# Output of a DFT surrogate for materials that may not exist

YPd6As4 (P-6m2, no. 187) | ML-r²SCAN | shear modulus μ 27.5 GPa